Within ML-r2SCAN+rVV10, amorphous Al55Sc45 oxide (remark: a learned potential made the glass) is found to have a Young's modulus of 141 GPa.